## C2/c CaAl4O7(110) on Pbcn AlTaO4(010)
ML-r2SCAN+rVV10 results
remark: this method failed a lab check
work of separation: 2.30 J/m²

## Sb2 Ta2 W1 [P6_3/mmc, no. 194]
ML-DFT (r2SCAN) results
formation energy: 0.05 eV per atom

## Ruddlesden-Popper Ca3Ti2O7 (100)/cubic BaSnO3 (110) stack
ML-r2SCAN+rVV10 with HSE06 band edges results
valence offset (film less substrate): 0.85 eV

## Hf3LiPtO6 [C2/c]
ML-hybrid DFT (HSE06) results
electronic permittivity: 5.88

## Al1 Rb3 Se3 [C2/m, no. 12]
ML-hybrid DFT (HSE06) results
predicted band gap: 3.26 eV

## F in Cu at 450 K
ML-DFT (r2SCAN) results
free energy of segregation to grain boundaries: -0.99 eV

## As1 O1(40-1) [C2, no. 5]
ML-r2SCAN+rVV10 results
ionization energy: 5.47 eV

## Ba2 O4 Si1(011) [P2_1/c, no. 14], from the bulk band edges
ML-hybrid DFT (HSE06) results
ionization energy: 5.64 eV

## a-B2O3-Y2O3-Al2O3 (molar ratio 48:32:20)
ML-r2SCAN with HSE06's shift results
remark: a learned potential made the glass; this method failed a lab check
predicted Tauc gap: 6.48 eV

## cubic YP (100) contact on orthorhombic RuAs2 (010)
ML-r2SCAN+rVV10 with HSE06 band edges results
remark: this method failed a lab check
electron barrier: 0.05 eV

## Ni1 O10 U3 [P-1, no. 2]
ML-r2SCAN+U and HSE06 results
static dielectric constant: 14.0

## As2 Cu1 Ir2 Ni2 Tb1 [Pca2_1, no. 29]
ML-DFT (r2SCAN) results
formation energy: -0.51 eV per atom

## KTa0.75Nb0.25O3/Ca0.5Pb0.5Sn0.5Ti0.5O3 heterojunction, pseudomorphic on Ba0.5Pb0.5Sn0.5Ti0.5O3(001)
an ML model of a dielectric-dependent hybrid+SOC results
remark: this method failed a lab check
hole barrier from the first layer into the second: -0.93 eV

## Sr8Ga2P [C2/m], (11-2) surface
ML-DFT (PBEsol) results
surface energy: 0.45 J/m²

## Rh1 Sr1 Zn2(10-1) [P2/m, no. 10]
ML-DFT (r2SCAN) results
work function: 3.12 eV

## a-Si0.92La0.08O1.52N0.29
an ML model of a learned potential results
density: 2.73 g/cm³

## Cu1 Mo1 O6 Ta1 [Cmm2, no. 35]
ML-r2SCAN+U results
shear modulus: 67 GPa

## skutterudite IrSb3 (110)/cubic HfO2 (110) interface
ML-r2SCAN+rVV10 results
remark: this method failed a lab check
work of separation: 1.10 J/m²

## Mn5 O3(102) [I4/mcm, no. 140]
ML-DFT (LDA) results
work function: 4.03 eV

## Ag2 Bi1 Li2 Pt1 Rb2 [Pnma, no. 62]
ML-DFT (r2SCAN) results
predicted band gap: 0.00 eV

## S1 Se1 [P1, no. 1], Te atom occupying a Se lattice site (TeSe), at the defect's most favorable μ limit
ML-r2SCAN+rVV10 with HSE06 band edges results
remark: further charges may be stable
formation energy with Fermi level in mid gap: 0.22 eV

## Cs14RbNaSn2Pb24 [I-4], (100) surface
ML-r2SCAN+rVV10 results
ionization energy: 2.62 eV

## YGa6–Si (110) interface
ML-r2SCAN with HSE06 band edges results
remark: this method failed a lab check
electron barrier: 0.51 eV

## Ge5 H4 O12 [I-4, no. 82]
ML-hybrid DFT (HSE06) results
predicted band gap: 5.53 eV

## Ba2 O5 W1 [Pna2_1, no. 33]
ML-DFT (r2SCAN) results
hole mass: 9.5 m_e

## Ga1 Ni5 Se8 [P2, no. 3], Se diffusion via vacancies, path: the easiest
ML-r2SCAN+rVV10 on a learned potential's paths results
migration barrier: 1.20 eV

## Sn2 Te4 V1 [P31m, no. 157]
ML-DFT (PBEsol) results
phonon-limited resistivity at 300 K: 149 μΩ cm

## YNi–diamond (110) interface
ML-r2SCAN with HSE06 band edges results
remark: this method failed a lab check
electron barrier: 4.19 eV

## Ba1 La1 O6 Sr1 W1(011) [P-1, no. 2], from the bulk band edges
ML-r2SCAN+U results
ionization energy: 2.26 eV

## Cu1 Ga3 Zr4 [Pmm2, no. 25], Zr/Cu site exchange, charge: 0
ML-DFT (r2SCAN) results
energy to exchange two nearby atoms: 2.05 eV

## C1 Nb2 [Pbcn, no. 60]
ML-DFT (r2SCAN) results
mean linear thermal expansion at 300 K: 4.4 ppm/K

## Br3 Hf1 O3 Sn1 Zn2(110) [C2, no. 5]
ML-DFT (r2SCAN) results
surface energy: 0.23 J/m²